| Formula | Functional | VBO (film − the substrate) [eV] |
|---|---|---|
| cubic rubidium hexachloroplumbate (111) on an orthorhombic ruthenium diantimonide (110) substrate | ML-r2SCAN+rVV10 with HSE06 band edges | -1.77 |
| cubic zinc selenide (110) on a tetragonal CuBSe2(101) substrate, coincidence cell 2 | ML-r2SCAN+rVV10 with HSE06 band edges | -0.85 |